Estimated by a model fitted to DFT

rhombohedral GeTe (11-20) grown on orthorhombic MgTe<sub>2</sub>O<sub>5</sub> (110) | ML-r2SCAN+rVV10 | work of separation per unit area 0.39 J m-2
tetragonal BaWO<sub>4</sub> (112) grown on cubic Si (100) | ML-r2SCAN+rVV10 | work of separation per unit area 1.05 J m-2
orthorhombic ScAlN<sub>2</sub> (010) [wurtzite (10-10)] grown on cubic antiperovskite Ca<sub>3</sub>PN (110) | ML-r2SCAN+rVV10 | work of separation per unit area 1.23 J m-2
β-DyH<sub>2</sub> (111) grown on trigonal BaMg<sub>2</sub>P<sub>2</sub> (0001) | ML-r2SCAN+rVV10 (remark: this method failed a lab check: work of separation) | work of separation per unit area 0.94 J m-2
hexagonal LaGa<sub>2</sub> (0001) grown on face-centered cubic Pt (111) | ML-r2SCAN+rVV10 | work of separation per unit area 4.2 J m-2
cubic LaH<sub>2</sub> (111) grown on TiSi<sub>2</sub> (010) [Cmcm] | ML-r2SCAN+rVV10 | work of separation per unit area 2.38 J m-2
tetragonal CuInS<sub>2</sub> (101) grown on tetragonal K<sub>2</sub>HgO<sub>2</sub> (001) | ML-r2SCAN+rVV10 | work of separation per unit area 0.28 J m-2
C-terminated antiperovskite-type Ti<sub>3</sub>AlC (111) with an Ag (001) overlayer | ML-r2SCAN+rVV10 (remark: this method has passed no lab check, and failed one on pairs that react) | interface separation energy 2.39 J m-2
hexagonal V<sub>2</sub>AlC (0001) grown on orthorhombic FeAl<sub>3</sub>Si<sub>2</sub> (001) | ML-r2SCAN+rVV10 | work of separation per unit area 4.16 J m-2
CaF2-type NiSi<sub>2</sub> (111) grown on face-centered cubic Al (111) | ML-r2SCAN+rVV10 | work of separation per unit area 1.8 J m-2
Ta-terminated TaN (0001) (ε-TaN type) with a Re (0001) overlayer | ML-r2SCAN+rVV10 (remark: this method has passed no lab check, and failed one on pairs that react) | interface separation energy 6.02 J m-2
Fd-3m LaNi2(111) on Pm-3m ZrRu(111) | ML-r2SCAN+rVV10 | work of separation per unit area 3.22 J m-2
K(110) on AlF3(11−20) (rhombohedral trifluoride structure) | ML-r2SCAN+rVV10 (remark: this method failed a lab check: a work of adhesion's change between two substrates) | interface separation energy 0.58 J m-2
pyrochlore Bi<sub>2</sub>Ir<sub>2</sub>O<sub>7</sub> (111) grown on hexagonal Sc<sub>2</sub>O<sub>2</sub>S (0001) | ML-r2SCAN+rVV10 (remark: this method failed a lab check: work of separation) | work of separation per unit area 2.1 J m-2
cubic NiMnSb (110) grown on 4H SiC (0001)A | ML-r2SCAN+rVV10 (remark: this method failed a lab check: work of separation) | work of separation per unit area 3.11 J m-2
I4/mmm MoSi2(001) on Fm-3m ErAs(100) | ML-r2SCAN+rVV10 | work of separation per unit area 1.61 J m-2
cubic LaRh<sub>2</sub> (100) grown on rhombohedral Bi<sub>2</sub>Te<sub>3</sub> (0001) | ML-r2SCAN+rVV10 (remark: this method failed a lab check: work of separation) | work of separation per unit area 2.13 J m-2
hexagonal CdS (11-20) grown on ferroelectric orthorhombic HfO<sub>2</sub> (110) | ML-r2SCAN+rVV10 | work of separation per unit area 0.77 J m-2
rock salt-type KBr (110) with an Al<sub>3</sub>Sc (111) overlayer | ML-r2SCAN+rVV10 (remark: this method failed a lab check: a work of adhesion's change between two substrates) | interface separation energy 0.39 J m-2
bcc Cs (100) grown on tetragonal HfSiS (001) | ML-r2SCAN+rVV10 | work of separation per unit area 0.59 J m-2
cubic MgAu (100) grown on cubic CaO (100) | ML-r2SCAN+rVV10 (remark: this method failed a lab check: work of separation) | work of separation per unit area 1.61 J m-2
tetragonal TaP (101) grown on rutile-type RuO<sub>2</sub> (110) | ML-r2SCAN+rVV10 | work of separation per unit area 2.88 J m-2
orthorhombic PdGe (111) grown on hexagonal SrPd<sub>5</sub> (11-21) | ML-r2SCAN+rVV10 | work of separation per unit area 3.07 J m-2
orthorhombic VB (010) grown on orthorhombic SiS<sub>2</sub> (110) | ML-r2SCAN+rVV10 (remark: this method failed a lab check: work of separation) | work of separation per unit area 1.91 J m-2